Machine-learning estimates, not calculations

{"compound": "3C-SiC", "space_group": "F-43m", "system": "As on C's site next to interstitial Mn", "method": "surrogate DFT-HSE06", "pair binding energy for (As_C-Mn_i)⁺² formed from As_C⁺¹ + Mn_i⁺¹ (positive means attraction) [eV]": -0.28}